README: all listed values are machine-learned estimates of what the stated method would give and should not be cited as calculations or measurements. Some random noise has been added.

System: an interstitial nitrogen atom at the ScNiGa<sub>2</sub>/Si(001) interface (remark: an idealized interface); functional: surrogate DFT-r2SCAN; segregation energy per atom (most stable interface position minus a position inside the semiconductor): -2.51 eV.
The surrogate DFT-HSE06 number for the binding energy (neutral defects, positive if bound) of Y on Si's site next to interstitial S in diamond cubic Si (Fd-3m) is about 2.3 eV.
For the neutral-interstitial binding energy for an extra cobalt atom between lattice sites bound to a vacancy whose nearest neighbours include one Be in diamond cubic Si, the surrogate DFT-HSE06 value is 3.72 eV.
The surrogate DFT-HSE06 prediction for the binding energy of the complex for neutral pair from neutral constituents (energy released on pairing) of a defect pair of the vanadium interstitial and P substituting for O in θ-alumina (C2/m) is about 4.7 eV.
For an overlayer of Ir(111) on OsO<sub>2</sub>(110) with hydrogen at 3.3 atoms per nm² at the buried interface (remark: this method has passed no lab check, and failed one on pairs that react), the surrogate r2SCAN+rVV10 relaxed work of adhesion is about 2.0 J/m².
With exchange and correlation described by surrogate DFT-r2SCAN, the bulk-to-interface segregation energy for interstitial copper at the interface of Ta<sub>2</sub>Si on Si(001) (remark: an idealized interface) is about -1.52 eV.
Surrogate DFT-HSE06 | a vacancy of Hf next to Zn on Hf's site in HfSiO4 (I41/amd) | binding energy of the complex (neutral defects, positive = bound) | 0.7 eV
In surrogate DFT-r2SCAN, the bulk-to-interface segregation energy associated with one gold atom in an interstitial position where Y<sub>5</sub>Sn<sub>3</sub> (relaxed from COD 1527516) meets Si(001) (remark: an idealized interface) is about -2.4 eV.
Applied to a substitutional aluminum atom at the buried interface of Ca<sub>2</sub>In-covered Ge(110) (remark: an idealized interface), surrogate DFT-r2SCAN gives the solute segregation energy (energy with the dopant at its preferred interface site less that with it in the semiconductor) as -0.8 eV.
Turning to As_Ga–Hf_i in zinc-blende GaSb (F-43m, #216), the surrogate DFT-HSE06 pair binding energy for neutral pair from neutral constituents (> 0 is attractive) amounts to about 1.2 eV.
With surrogate DFT-HSE06, the pairing energy for neutral defects (energy cost of separating the pair) for the complex formed by a Zr vacancy defect and a Re-for-Zr substitution (Vac_{Zr}–Re_{Zr}) in monoclinic ZrO₂ (P2₁/c) is about 3.3 eV.
This section concerns a Mn–Br defect pair (Mn_Sr–Br_O) in antiferrodistortive strontium titanate, whose pair binding energy for neutral pair from neutral constituents (energy cost of separating the pair) in surrogate DFT-HSE06 is 2.2 eV.
Estimated sequential binding energy (energy with which the preformed neutral cluster holds one further neutral interstitial) for a vacant site bordered by three Mg in substitutional positions in Si with an interstitial tantalum atom attached (surrogate DFT-HSE06): 2.98 eV.
Note on substitutional bismuth on the Ge site at an interface site in the Cr/Ge(001) stack (remark: an idealized interface): dopant segregation energy (positive if the dopant prefers the semiconductor interior to every interface site) with surrogate DFT-r2SCAN is -0.9 eV.
We consider the Re-Zr pair (Re_{B}–Zr_{B}) in hexagonal boron nitride, for which the surrogate DFT-HSE06 binding energy for neutral pair from neutral constituents (energy cost of separating the pair) is 1.3 eV.
In this work, the interfacial dopant segregation energy for one niobium atom in an interstitial position at the plane of contact between Sr and Si(110) (remark: an idealized interface) at the surrogate DFT-r2SCAN level is about -2.0 eV.
For a Ta interstitial complexed with a Na interstitial in 2H-WSe2, we find the surrogate DFT-HSE06 association energy (neutral pair from neutral constituents, > 0 is attractive) to be 0.4 eV.
